Estimated by a model fitted to DFT

{"formula": "monoclinic HfO2", "sg": "P21/c", "case": "Sn on Hf's site next to interstitial Ni", "xc": "surrogate DFT-HSE06", "binding energy of the complex (Fermi level at the host's own trapped hole's level, energy cost of separating the pair) [eV]": 0.09}